LiPO2F2 (space group #12) / ML-HSE06 / predicted energy gap: 7.89 eV
rhombohedral SrSn2As2 (0001) on cubic InAs (110) / ML-r2SCAN+rVV10 with HSE06 band edges (remark: this method failed a lab check) / ΦBn: -0.42 eV
InP0.875As0.125/Al0.125Ga0.875As0.0625Sb0.9375 heterojunction, pseudomorphic on InP(001) / ML-HSE06 with spin–orbit coupling (remark: this method failed a lab check) / Ec(Al0.125Ga0.875As0.0625Sb0.9375) - Ec(InAs0.125P0.875): 0.62 eV
glaserite-type Rb3NaRu2O8 / ML-r2SCAN (remark: without LO-TO splitting) / highest optical phonon frequency at Γ: 874 cm-1
Hf3Ni2As4Pd2 (space group P-42m) / ML-r2SCAN / shear modulus: 56 GPa
CePd4In4 (space group P63/mmc), neutral In vacancy, In-rich / ML-r2SCAN / E_form: 1.79 eV
GaSeBr(0 1 0) surface (space group #31) / ML-r2SCAN+rVV10 / VBM depth below vacuum: 7.07 eV
Sc3In2N5 (space group Cmmm), (100) surface / ML-r2SCAN / surface energy per unit area: 1.10 J/m2
RaTe3 (space group P-421m), N on Te's site / ML-HSE06 (remark: further charges may be stable) / trap level Et − Ev (0/1−): 0.67 eV
Ba3Ca3Si2O2 (space group #62), substitutional lanthanum impurity at the barium site, at the chemical potential limit most favorable to the defect / ML-r2SCAN+rVV10 with HSE06 band edges (remark: further charges may be stable) / E_form (EF at midgap): -0.05 eV
La6Ni3BiN6 (space group #123) / ML-r2SCAN+rVV10 / predicted energy gap: 0.00 eV
KAg2VO4(1 0 1) surface (space group #121) / ML-r2SCAN / VBM depth below vacuum: 4.39 eV